Formula & Method & Remark & Formation energy [eV per atom] \\
\hline
amorphous N66Co21Ta13 & ML-r2SCAN & a learned potential made the glass & -0.2 \\
a-Mg0.48Ta0.2Ga0.18Sn0.14O1.53 & ML-r2SCAN+rVV10 & a learned potential made the glass & -2.6 \\
amorphous (Ta$_2$O$_5$)$_{0.653}$(GeO$_2$)$_{0.132}$(ZnO)$_{0.116}$(HfO$_2$)$_{0.099}$ & ML-r2SCAN+rVV10 & a learned potential made the glass & -2.9 \\
a-Mg0.64Si0.07Se0.29 & ML-r2SCAN+rVV10 & a learned potential made the glass & -0.7 \\
amorphous Nb58Ta42 oxide & ML-r2SCAN+rVV10 & a learned potential made the glass & -2.9 \\
a-Ge0.75Si0.25O2 & ML-r2SCAN+rVV10 & a learned potential made the glass & -2.0 \\
amorphous Ge61Se39 oxide & ML-r2SCAN+rVV10 & a learned potential made the glass & -1.5 \\
a-Zr0.5P0.35H0.15 (2.924 g/cm3) & ML-r2SCAN+rVV10 & a learned potential made the glass & -0.8 \\
a-SiBOxNy (Si:B = 75:25, O:N = 33:67) & ML-r2SCAN+rVV10 & a learned potential made the glass & -1.5 \\
a-Ca0.31Ga0.03Se0.66 & ML-r2SCAN+rVV10 & a learned potential made the glass & -1.0 \\
a-Zn0.37Ba0.26Sn0.23Mg0.14O1.23 & ML-r2SCAN+rVV10 & a learned potential made the glass & -2.1 \\
amorphous Mo84Si16 oxide & ML-r2SCAN+rVV10 & a learned potential made the glass & -2.3 \\
amorphous Bi66B34 oxide & ML-r2SCAN+rVV10 & a learned potential made the glass & -1.7 \\
Fe0.55Co0.25B0.2 amorphous alloy & ML-r2SCAN & a learned potential made the glass & 0.0 \\
a-Al0.61Zn0.39O1.305 & ML-r2SCAN+rVV10 & a learned potential made the glass & -2.7 \\
amorphous B36C20N30H14 at 3.049 g/cm³ & ML-r2SCAN+rVV10 & a learned potential made the glass & -0.3 \\